Sr2YNpN4 in P2/m; ML-r2SCAN meta-GGA; effective mass of electrons 0.84 mₑ
Sc2La2Se7 in #71; ML-r²SCAN+U; E_f -1.91 eV/atom